Y2Hf6Si3 [P-62m], (11-21) surface; ML-r2SCAN meta-GGA; ΔE_H* (r2SCAN) -1.5 eV
Cs3GeS3 [C2/c]; ML-r2SCAN+rVV10; effective mass (holes) 2.3 m_0
amorphous B0.8Hf0.2O1.6 on GaN; ML-r2SCAN with hybrid band edges (remark: a learned potential made the glass; this method failed a lab check); conduction band offset (B0.8Hf0.2O1.6 relative to GaN) 3.8 eV
amorphous Hf0.5La0.39Si0.11O1.427N0.252; ML-r2SCAN+rVV10 (remark: a learned potential made the glass); Young's modulus (Y) 107 GPa